Properties predicted by machine learning for known or invented materials (not first-principles results):

We ran ML-HSE on ordered Ga6AgAs3Se4.5S0.5 (P-1) and found that its estimated VBM–CBM gap is 1.2 eV.
We ran ML-HSE on Rb3TiAlFe4F18 (P1) and found that its estimated VBM–CBM gap is 2.3 eV.
When Rb2GeBr4 (Pnma) is calculated with ML-HSE, the estimated VBM–CBM gap is 4.0 eV.
When CuMg2InSe4 (Pmn21) is calculated with ML-HSE, the estimated VBM–CBM gap is 1.9 eV.